Rough figures, taken from calculations and perturbed at random.

In the case of P substituting for Si in plane 3 (site 1, 4 Si neighbors) at the a-Ti0.33Si0.67/Si interface, sample 3, the change in n-type Schottky barrier height from approximate r2SCAN (VASP, unrelaxed, k points: 2) is about -0.83 eV.
For a system consisting of the 2D heterostructure GeBi2Te4/phosphorene, the approximate r2SCAN+rVV10 with HSE06 band edges conduction band offset E_c(top layer) − E_c(bottom layer) is -0.85 eV.
Based on approximate r2SCAN (VASP, relaxed, k points: 4), the change in n-type Schottky barrier height for the As-for-Si substitution in layer 5 of a-Ti0.50(Si,Ge)0.50/Si0.5Ge0.5 interface sample 2 (site 1, NN: 2 Ge + 2 Si) is estimated at about -0.51 eV.
The predicted metastable E_c − ε(5+/4+) for F on O's site next to N on O's site in HfZrO4 (Pc, an ordered alloy), using approximate HSE06 hybrid DFT, is about 4.2 eV.
Our approximate r2SCAN meta-GGA estimate of the migration energy (E_m) for three-dimensional transport for K migration by the interstitial mechanism in SiC (F-43m, 3C, charge +1, unpaired electrons: 2) (remark: If the spin changes on the way, to 0 unpaired electrons, the barrier in r2SCAN could be as low as 1.42 eV; If the spin changes on the way, to 0 unpaired electrons, the barrier in HSE06 could be as low as 1.24 eV) is 1.7 eV.
The approximate HSE06 hybrid DFT metastable ε(+/0) − E_v for Ga on Sn's site next to a vacancy of O in α-SnO (P4/nmm) is 0.28 eV.
Modelling hafnium-site tantalum neighboring an oxygen interstitial (Ta_Hf–O_i) in monoclinic HfZrO4 (Pc, chemically ordered alloy) (remark: the host may rearrange around Ta_Hf–O_i(-3); the host may rearrange around Ta_Hf–O_i(-4); some electrons of Ta_Hf–O_i(-4) may be the host's own) with approximate HSE06 hybrid DFT, one finds that the E_c − ε(3-/4-) is about 0.24 eV.
The table lists the approximate r2SCAN (VASP, relaxed) change in n-type Schottky barrier height for Sb for Si in plane 5 (site 3, with 4 Si as neighbours) at a contact of amorphous Ni0.50Si0.50 on Si, sample 4 as about -1.2 eV.
When hafnium-site lanthanum neighboring hafnium-site scandium (La_Hf–Sc_Hf) in monoclinic HfZrO4 (Pc, chemically ordered alloy) (remark: the host may rearrange around La_Hf–Sc_Hf(+2); the host may rearrange around La_Hf–Sc_Hf(+1)) is treated with approximate HSE06 hybrid DFT, the ε(2+/+) − E_v is 0.40 eV.
Approximate HSE06 hybrid DFT pair binding energy (neutral defects, > 0 is attractive) for silicon-site hafnium neighboring an oxygen interstitial (Hf_Si–O_i) in quartz (SiO2) (P3221): 0.52 eV.
For F on C's site next to a vacancy of Si in 4H-SiC (P63mc), we find the approximate r2SCAN meta-GGA ε(2+/+) − E_v to be about 0.36 eV.
For In0.3125Al0.6875N/In0.1875Al0.8125N on ZnO(0001) (remark: this method failed a lab check: barrier for holes), the valence band offset E_v(first layer) − E_v(second layer) at the approximate HSE06 with spin–orbit coupling level of theory is about 0.3 eV.
